Learned estimates of DFT results for materials that may not exist (not calculations)

When MgRuBi (space group P4/nmm) is calculated with ML-r2SCAN meta-GGA, the bulk over shear modulus is 2.2.
We ran ML-r2SCAN meta-GGA on WB<sub>2</sub> (space group No. 191) and found that its bulk over shear modulus is 1.8.
When GaMnIrNi (space group No. 216) is calculated with ML-r2SCAN meta-GGA, the bulk over shear modulus is 3.0.
When OsMn<sub>3</sub>Sr<sub>6</sub>O<sub>14</sub> (space group No. 38) is calculated with ML-r2SCAN+U, the bulk over shear modulus is 1.8.
When Mn2NbFeIr2O12 (space group P21) is calculated with ML-r2SCAN+U, the bulk over shear modulus is 2.3.
When ZrYH<sub>2</sub> (space group No. 62) is calculated with ML-r2SCAN meta-GGA, the bulk over shear modulus is 1.8.
We ran ML-r2SCAN meta-GGA on Ag<sub>4</sub>In<sub>2</sub>Y<sub>12</sub>Ca<sub>3</sub> (space group No. 150) and found that its bulk over shear modulus is 2.1.
We ran ML-r2SCAN meta-GGA on Sn<sub>4</sub>Pt<sub>3</sub>Ir (space group No. 10) and found that its bulk over shear modulus is 2.9.
When Ir<sub>2</sub>RhLa<sub>3</sub>Y<sub>3</sub> (space group No. 38) is calculated with ML-r2SCAN meta-GGA, the bulk over shear modulus is 3.2.
We ran ML-r2SCAN+rVV10 on Cu2HgSb2O4Se2 (space group I4/mmm) and found that its bulk over shear modulus is 2.5.
When Ca2NbPt4Ga3 (space group P-4m2) is calculated with ML-r2SCAN meta-GGA, the bulk over shear modulus is 3.4.
We ran ML-r2SCAN meta-GGA on LuNi4Sn (space group F-43m) and found that its bulk over shear modulus is 2.7.